# Learned estimates of DFT results for real and hypothetical materials (not calculations)

Within ML-r²SCAN, a neutral Ru vacancy defect (v<sub>Ru</sub>) in PdRu<sub>2</sub>Au in No. 198 (Ru-rich) is found to have a ΔE<sub>f</sub> of 0.8 eV.
A neutral O vacancy defect (v<sub>O</sub>) in Sr<sub>7</sub>Ga<sub>2</sub>Ir<sub>2</sub>O<sub>9</sub> in No. 8 (O-rich) was studied in ML-r²SCAN, where its ΔE<sub>f</sub> equals 4.6 eV.
Within ML-r²SCAN, a neutral S vacancy defect (v<sub>S</sub>) in Ca<sub>4</sub>SiS<sub>2</sub> in No. 122 (S-rich) is found to have a ΔE<sub>f</sub> of 5.1 eV.
Within ML-r²SCAN, a neutral Hf vacancy defect (v<sub>Hf</sub>) in AlHf<sub>4</sub>N<sub>3</sub> in No. 194 (Hf-rich) is found to have a ΔE<sub>f</sub> of 2.8 eV.
Within ML-r²SCAN, a neutral O vacancy defect (v<sub>O</sub>) in PbHfO<sub>4</sub> in No. 65 (O-rich) is found to have a ΔE<sub>f</sub> of 2.7 eV.
A neutral O vacancy defect (v<sub>O</sub>) in Na<sub>2</sub>SiTeO<sub>6</sub> in No. 146 (O-rich) was studied in ML-HSE06, where its ΔE<sub>f</sub> equals 2.8 eV.
Within ML-r2SCAN+U, a neutral O vacancy defect (v<sub>O</sub>) in BiScO<sub>3</sub> in No. 161 (O-rich) is found to have a ΔE<sub>f</sub> of 4.9 eV.
Within ML-r²SCAN, a neutral Pt vacancy in HfPtGa in P-62m (Pt-rich) is found to have a ΔE<sub>f</sub> of 3.0 eV.